material=TiB1.87Al0.1, property=ML-estimated elastic stiffness constant C12, value=48 GPa